Estimated by a model fitted to DFT

crystal & method & remark & work of separation [J/m²] \\
\hline
Ir$_2$Si(010) (Pnma) grown on BaF$_2$(110) (Fm$\bar{3}$m) & surrogate r2SCAN+rVV10 & this method failed a lab check: work of separation & 0.53 \\